Estimated by a model fitted to DFT

Q: What does estimated r²SCAN+rVV10 give for CrB (010) on a TmIn₃ (100) substrate?
A: The ideal work of separation is 3.53 J/m².